Properties predicted by machine learning for possibly hypothetical materials (not first-principles results).

We ran ML-r2SCAN+U+rVV10 on Mn<sub>3</sub>Cs<sub>5</sub>I<sub>5</sub>Br<sub>8</sub> (Immm) and found that its energy of the lowest non-ferromagnetic order relative to the ferromagnetic state is 0 meV per magnetic atom.
We ran ML-DFT (r2SCAN) on Pt<sub>6</sub>Sn<sub>8</sub>In<sub>2</sub>Al<sub>3</sub>Sr (P6<sub>3</sub>mc) and found that its Poisson's ratio ν is 0.335.
When Bi<sub>4</sub>Ce<sub>3</sub>Sr<sub>2</sub> (Fmmm) is calculated with ML-r2SCAN+rVV10, the ε′(633 nm) is 11.4.
We ran ML-DFT (r2SCAN) on CuLaPO (P4/nmm) and found that its mean sound speed is 3.10 km/s.
We ran ML-hybrid DFT (HSE06) on BaPbP2O7 (P21/m) and found that its estimated E<sub>g</sub>^dir is 6.02 eV.
When Os<sub>2</sub>SrO<sub>5</sub> (Pnma) is calculated with ML-hybrid DFT (HSE06), the maximum atomic magnetic moment μ<sub>max</sub> is 0.78 Bohr magnetons.
We ran ML-DFT (r2SCAN) on BaGa2SiSe6 (P1) and found that its maximum k_t² is 5.05 %.
We ran ML-DFT (r2SCAN) on manganese phosphorus triselenide (MnPSe<sub>3</sub>) (P2<sub>1</sub>/c) and found that its energy separation to the next valence band of the same spin is 0.005 eV.